Approximate values from a learned model for possibly hypothetical materials (not calculations):

Calculations on Na₂Li₄Si₃Ni₃S₁₂ (space group P2₁/c, monoclinic) with ML-r2SCAN and r2SCAN+rVV10 yield a low-frequency dielectric constant of 8.7.
Calculations on ScPd₅Sb (space group P4/mmm, tetragonal) with ML-DFT-r2SCAN yield a predicted band gap of 0.00 eV.
With ML-HSE06 + spin-orbit coupling, we obtain for the junction between GaAs and In₀.₇₅Al₀.₂₅As₀.₂₅P₀.₇₅, coherently strained to (001)-oriented InAs₀.₆₂₅P₀.₃₇₅ (remark: this method failed a lab check) a ΔEc (In₀.₇₅Al₀.₂₅As₀.₂₅P₀.₇₅ relative to GaAs) of 0.39 eV.
Calculations on aluminum substituting for magnesium (AlMg) in Mg₂SiO₄ (space group Imma, orthorhombic) with an ML model of the study of a defect (r2SCAN, against HSE06's band edges, with one trapped carrier's self-interaction removed) (remark: further charges may be stable) yield an E_form (mid-gap Fermi level, growth conditions favoring the defect) of 0.27 eV.
Calculations on LiNb5CoS10 (space group P-1) with ML-DFT-r2SCAN yield a plasma energy of 1.55 eV.
With ML-DFT-r2SCAN, we obtain for a-SiTaTiAlOx (Si:Ta:Ti:Al = 44:33:12:11) (remark: a learned potential made the glass) a formation energy per atom (ΔEf) of -2.96 eV atom⁻¹.
With ML-r2SCAN+U and HSE06, we obtain for Ba₂RaMoO₆ (space group Fmmm, orthorhombic) a low-frequency dielectric constant of 36.2.
Calculations on a neutral F vacancy in NiPdF4 (space group P2/c) (F-rich) with ML-r2SCAN+U yield a defect formation energy of 4.25 eV.
With ML-DFT-r2SCAN, we obtain for Fr₅PuIn₂F₁₅ (space group Fmmm, orthorhombic) an electron effective mass m* of 26.9 m₀.
Calculations on amorphous Si86C8N6 at 2.412 g/cm³ with ML-r2SCAN+rVV10 (remark: a learned potential made the glass) yield a formation energy per atom (E_form) of 0.17 eV atom⁻¹.
Calculations on AlTi(BO3)2 (space group P2/c) with ML-r2SCAN+U yield a hole effective mass of 20.9 m₀.
Calculations on Ba₂NdCu₂NbO₈ (space group I4/mcm, tetragonal) with ML-DFT-r2SCAN yield an electron effective mass m* of 0.99 m₀.
With ML-r2SCAN+rVV10, we obtain for Fe₂Te₂S in bilayer form (remark: this method failed a lab check) a W_sep of 0.334 J/m2.
With ML-r2SCAN+rVV10 with HSE06 band edges, we obtain for cubic YIr₂(110) on a cubic Ca₃SnO(110) substrate (remark: this method failed a lab check) an n-type Schottky barrier of 0.55 eV.
Calculations on the (1-10) surface of Rb3ScF12 (space group P-1) (from the bulk band edges) with ML-DFT-r2SCAN yield an ionization potential (IP) of 8.29 eV.
With ML-r2SCAN with HSE06 band edges, we obtain for gadolinium substituting for hafnium (GdHf) in Hf₃TiO₈ (space group I-42m, tetragonal) (at the defect's most favorable μ limit) (remark: further charges may be stable) a formation energy with the Fermi level at midgap of -0.14 eV.